# Output of a DFT surrogate for possibly hypothetical materials (not simulated directly)

According to ML-DFT-r2SCAN, Fe11Co2Si6Pt3 (Pmn21) has an estimated bandgap energy of 0.00 eV. At the ML-DFT-r2SCAN level, Ag2GeO3 (P212121) shows an estimated bandgap energy of 0.38 eV. At the ML-DFT-r2SCAN level, Mo4Co4Si7 (I4/mmm) shows an estimated bandgap energy of 0.00 eV. At the ML-DFT-r2SCAN level, trigonal La₃Ti₄Ni₁₈Os₂ intermetallic (P-3m1, no. 164) shows an estimated bandgap energy of 0.00 eV.